Compound; Symmetry; Method; Estimated band gap [eV]
CuZnGaS3; C222; ML-DFT-HSE06; 2.20
MnIn2TeSe3; P1; ML-DFT-HSE06; 2.00
Sc3Cu2Zn; I-4; ML-DFT-HSE06; 0.00
RbNbMoO6; Imma; ML-DFT-HSE06; 3.49